Crystal  Symmetry  System  Theory  Remark  Result
TaB2/4H-SiC(0001) interface  -  -  ML-r2SCAN with HSE06 band edges  this method failed a lab check  Ec − EF at the interface 0.3 eV
Mg2SnVO6  #1  -  ML-r2SCAN+U and HSE06  -  static dielectric constant 16
a-Ta2O5-Ga2O3 (46 mol% Ga2O3, balance Ta2O5)  -  -  ML-r2SCAN+rVV10  a learned potential made the glass  energy of formation -2.6 eV atom⁻¹
In3Ga5Fe2Ni5  #146  -  ML-DFT (r2SCAN)  -  plasma frequency 2.5 eV
B8H13N2O5P  #7  -  ML-r2SCAN+rVV10  -  electron band mass 2.6 mₑ
BeCu/AlGaN2(000-1) interface  -  -  ML-DFT (r2SCAN)  -  specific interface energy γi 0.1 J/m²
CaHfO3/CaSn0.5Ge0.5O3 on LaLuO3(001)  -  -  an ML model of a dielectric-dependent hybrid + SOC  this method failed a lab check  Ec(CaSn0.5Ge0.5O3) - Ec(CaHfO3) -2.9 eV
a-Ge18In23Sb59  -  -  ML-r2SCAN+rVV10  a learned potential made the glass  density 6.2 g/cm^3
B14Co71Cr15 metallic glass  -  -  ML-DFT (r2SCAN)  a learned potential made the glass; the modulus is about 15% above a fully relaxed glass's  tensile modulus 164 GPa
amorphous Al2O3/Y2O3-doped SiO2 (14.7 mol% Al2O3 and 8 mol% Y2O3)  -  -  ML-DFT (r2SCAN)  a learned potential made the glass  ΔEf -3.1 eV atom⁻¹
a-Al17Ga12S62Te9  -  -  ML-r2SCAN+D3  a learned potential made the glass  estimated Eg excluding tail states 1.6 eV
CeGd3Tl3In3Te10  #13  -  ML-r2SCAN+rVV10  -  estimated band gap 0.5 eV
P-43m Cu3TaS4(110) on P4mm PbTiO3(100)  -  -  ML-r2SCAN+rVV10  this method failed a lab check  interface separation energy 0.9 J/m²
La2CuAs3O  #62  -  ML-DFT (r2SCAN)  -  bulk modulus 79 GPa
rhombohedral PtCoO2(0001) contact on trigonal BaZnO2(10-10)  -  -  ML-r2SCAN+rVV10 with HSE06 band edges  this method failed a lab check  Ec − EF at the interface 1.9 eV
K12HfTi2Te3O21  #7  -  ML-hybrid DFT (HSE06)  -  estimated band gap 4.2 eV
Ba2CO14  P321  -  ML-B3LYP  without LO-TO splitting  highest-frequency Γ mode without LO–TO splitting 1651 cm⁻¹
CuAu(101)/Sr-terminated orthorhombic perovskite-type SrHfO3(101) interface  -  -  ML-r2SCAN+rVV10 with HSE06 band edges  -  Ec − EF at the interface 3.0 eV
a-Si0.68Ca0.32OxNy (N/(N+O) = 0.31)  -  -  ML-r2SCAN+rVV10  a learned potential made the glass  density 2.8 g/cm^3
a-Ta0.71Si0.29OxNy (N/(N+O) = 0.14)  -  -  ML-r2SCAN+rVV10  a learned potential made the glass  tensile modulus 97 GPa
amorphous Ni61Pt25Ta7W7  -  -  ML-DFT (r2SCAN)  a learned potential made the glass  density 14.4 g/cm^3
Pr2Zn17  R-3m  -  ML-DFT (r2SCAN)  -  formation enthalpy -0.3 eV atom⁻¹
HfAgAs  Pmm2  (001) surface  an ML model of the study of adsorption in HSE06 (starting from r2SCAN's structures)  -  HSE06 ΔE_ads(H) -0.2 eV
Hg4ZnS5  #10  (203) face  ML-r2SCAN+rVV10  -  ionization potential 5.8 eV
BaTm2CuO5  Pnma  (010) surface, from the bulk band edges  ML-r2SCAN+U  4f levels left out  ionization potential 4.3 eV
Ag2FeLaO4  #164  -  ML-r2SCAN+U  -  shear modulus 24 GPa
PrNi4Ga  #65  -  ML-DFT (r2SCAN)  -  formation enthalpy -0.4 eV atom⁻¹
CdSiN2  #33  Al_Si  an ML model of the study of a defect (r2SCAN, against HSE06's band edges)  further charges may be stable  defect formation energy (DFE) with EF at the center of the band gap, under defect-favoring growth conditions 1.3 eV
interface between amorphous Si0.6Zn0.4O1.6 and GaAs  -  -  ML-r2SCAN with hybrid band edges  a learned potential made the glass; this method failed a lab check  electron tunneling barrier 2.0 eV
Pd3Sn  #51  (101) face  ML-DFT (r2SCAN)  -  surface energy per unit area 1.4 J/m²
GaAs0.625P0.125Sb0.25/In0.25Ga0.75P on In0.375Al0.625As(001)  -  -  ML-HSE06 + SOC  this method failed a lab check  Ev(GaAs0.625P0.125Sb0.25) - Ev(In0.25Ga0.75P) 0.5 eV
amorphous Al2O3 with a largely disordered PbZn overlayer  -  -  ML-DFT (r2SCAN)  a learned potential made the glass; this method failed a lab check  EWF 4.0 eV